## Al0.9375Ga0.0625As0.75P0.25/In0.5Ga0.5As0.0625P0.9375, pseudomorphic on GaAs(001)
ML-HSE06 + spin-orbit coupling results
remark: this method failed a lab check
conduction band offset (second layer relative to the first layer): 0.09 eV

## BiScO3/PbZrO3, pseudomorphic on CaHfO3(001)
an ML model of a dielectric-dependent hybrid + spin-orbit coupling results
remark: this method failed a lab check
valence band offset (first layer relative to the second layer): -0.05 eV

## Co6Mn2Zr3GeSb4 [R3m, #160]
ML-DFT (r2SCAN) results
bulk modulus B0: 140 GPa

## Ti7Mn3InAu [P4/mmm]
ML-DFT (r2SCAN) results
plasma frequency ωp: 2.86 eV

## Ca8In2Sn [C2/m], (001) surface
ML-RPBE results
N adsorption energy (RPBE): -1.04 eV

## Re(0001)/BiOCl monolayer junction
ML-r²SCAN+rVV10 with HSE06 band edges results
remark: this method failed a lab check
n-SBH: -0.35 eV

## In(101) on Li2SiO3(100) (lithium metasilicate structure)
ML-r²SCAN+rVV10 with HSE06 band edges results
n-SBH: 3.10 eV

## SnMg2SiAs4 [I-4, #82], Sn vacancy
ML-hybrid DFT (HSE06) results
remark: further charges may be stable
donor level (1+/0) above Ev: 0.75 eV

## C12H14N2NiO4 [C2/c, #15]
ML-r²SCAN+rVV10 results
estimated bandgap: 2.45 eV

## amorphous Ni65Si35 oxide
ML-r²SCAN+rVV10 results
remark: a learned potential made the glass
volumetric mass density: 4.01 g/cm3

## amorphous BMgON (39.3 at.% B, 5.9 at.% Mg, 35.1 at.% O and 19.8 at.% N)
ML-DFT (r2SCAN) results
remark: a learned potential made the glass
total dielectric constant (electronic + ionic): 5.12

## Cd0.4375Hg0.5625S/GaSb0.625P0.375, pseudomorphic on InP(001)
ML-HSE06 + spin-orbit coupling results
remark: this method failed a lab check
valence band offset (first layer relative to the second layer): -1.17 eV

## Ba2ScO3I [P4/nmm]
ML-DFT (r2SCAN) results
effective mass of a hole (m*h): 1.56 m_0

## Cu2SrGeS4 [P3_221, #154], substitutional Sb on the Ge site
ML-r²SCAN with HSE06 band edges results
remark: further charges may be stable
acceptor level (0/1−) above Ev: 1.39 eV

## BaZn(SbO4)2 [R-3]
ML-r²SCAN+U and HSE06 results
high-frequency dielectric constant: 3.89

## Ca-Hf-Ir compound CaHf2Ir3 [P4/mmm, #123]
ML-DFT (r2SCAN) results
ΔEf: -0.89 eV per atom